## Ca2MgTeO6 (space group C2/m), (31-1) surface
ML-r²SCAN results
mean of the two principal surface stresses (tension positive): 0.17 N/m

## (100)-oriented Hf3S surface (space group P42/n)
ML-r²SCAN results
mean of the two principal surface stresses (tension positive): 1.57 N/m

## (110)-oriented IrTi3 surface (space group Pm-3n)
ML-r²SCAN results
mean of the two principal surface stresses (tension positive): 1.26 N/m

## (110)-oriented FeSi-type GaPt surface
ML-r²SCAN results
mean of the two principal surface stresses (tension positive): 2.27 N/m